ML SnS2 on a Zn(10-10) electrode was studied in ML-r²SCAN+rVV10 with HSE06 band edges (remark: this method failed a lab check), where its Φ_Bn equals 0.18 eV.

Within ML-r²SCAN+rVV10 with HSE06 band edges, Pm-3m SrMg(110) on P21/c As2Se3(010) (remark: this method failed a lab check) is found to have a Φ_Bn of 0.98 eV.

The (10-12) facet of Sr2CdO3 in No. 164 was studied in ML-r²SCAN, where its ionization energy equals 4.08 eV.

Within ML-r²SCAN, the (010) facet of Sc5Ta4Te4Ir2Pd in No. 44 is found to have a surface formation energy of 1.05 J m-2.

Within ML-HSE06 with spin-orbit coupling where it matters, averaged at 300 K, over all directions, K3SiTe3 in No. 12 is found to have an average hole effective mass (HSE06) of 1.02 m_e.

Within ML-r²SCAN, averaged at 300 K, over all directions, K2EuNb5O15 in Pbam is found to have an average hole effective mass of 5.5 m_e.

an AgTaO3/LaGaO3 heterostructure, pseudomorphic on SrSnO3(001) was studied in an ML model of a dielectric-dependent hybrid+SOC (remark: this method failed a lab check), where its barrier height for holes going from the first layer to the second layer equals 0.60 eV.

Within ML-r²SCAN, an isolated Ti solute atom in fcc Cu is found to have a dissolution energy from the elemental solute of 0.26 eV.

amorphous Zr37La35Mg28 oxide was studied in ML-r²SCAN (remark: a learned potential made the glass), where its DC dielectric constant equals 22.0.

C17H20O3 in No. 2 was studied in ML-r²SCAN+rVV10, where its valence-band hole effective mass equals 11.2 m_e.

TaPt2 in No. 63 was studied in ML-r²SCAN, where its plasma frequency equals 4.32 eV.

Within ML-r²SCAN+rVV10, the (011) facet of CaGa2Te4 in No. 66 is found to have an ionization energy of 5.76 eV.

Within ML-HSE, iron-site thulium in iron trigallide in P4<sub>2</sub>/mnm, #136 (remark: further charges may be stable; 4f levels left out) is found to have a (1+/0) donor level above the valence band of 0.57 eV.

Within ML-HSE06+SOC, an In0.5Ga0.5As0.9375Sb0.0625/GaSb0.375As0.625 heterostructure, pseudomorphic on GaAs(001) (remark: this method failed a lab check) is found to have a barrier height for electrons going from the first layer to the second layer of 0.48 eV.

a GaSb0.5625P0.4375/Ga0.0625Al0.9375As heterostructure, pseudomorphic on In0.25Ga0.75As(001) was studied in ML-HSE06+SOC (remark: this method failed a lab check), where its barrier height for holes going from the first layer to the second layer equals 0.92 eV.

Within ML-r²SCAN, Ta2RhPt in No. 65 is found to have a plasma frequency of 6.84 eV.

Within ML-HSE, Bi7Mg5GeB15O40 in No. 1 is found to have a predicted band gap E_g of 4.68 eV.

WB deposited on SiGe(110) was studied in ML-r²SCAN with HSE06 band edges (remark: this method failed a lab check), where its Φ_Bn equals 0.65 eV.

Mn on Tb's site in TbErAg2Se4 in Cmm2 (in the growth that favours it most) was studied in ML-r²SCAN with HSE06 band edges (remark: further charges may be stable), where its formation energy with the Fermi level at midgap equals -0.15 eV.

Within ML-r²SCAN+rVV10 with HSE06 band edges, a Ti2AlN(0001)/ZnGa2Se4(100) Schottky contact (remark: this method failed a lab check) is found to have a Φ_Bn of 1.33 eV.

Within ML-r²SCAN, Sr4TlGe3 in No. 25 is found to have a G of 28.1 GPa.

Te on Mg's site in MgZnTe2 in Cm was studied in ML-HSE (remark: further charges may be stable), where its (1+/0) donor level above the valence band equals 0.65 eV.

Within ML-r²SCAN, La9Zr9Ni2Mo8 in No. 194 is found to have a bulk modulus B of 76 GPa.

Within ML-r²SCAN, V21W28O34 in No. 146 is found to have a bulk modulus B of 249 GPa.